# Values estimated by a neural network for possibly hypothetical materials

(101)-oriented Ta4AlP surface (P4/mcc) | ML-r²SCAN+rVV10 | work function 4.19 eV
(001)-oriented CePd2Ga2 surface (P4/nmm) | ML-r²SCAN | work function 3.09 eV
Ca3Ni2 (R-3), (10-14) surface | ML-GGA-PBEsol | work function 2.75 eV
(001)-oriented Zr4CuGe4 surface (C2/m) | ML-r²SCAN | work function 4.19 eV
(110)-oriented ScMgNi4 surface (F-43m) | ML-r²SCAN | work function 4.09 eV
(11-20)-oriented Li4RhGa2 surface (R-3m) | ML-r²SCAN | work function 3.60 eV
(21-30)-oriented Co6GaGe surface (P-6m2) | ML-r²SCAN+D4 | work function 4.50 eV
La3Pt2Si2N3 (I4/mmm), (112) surface | ML-r²SCAN | work function 2.91 eV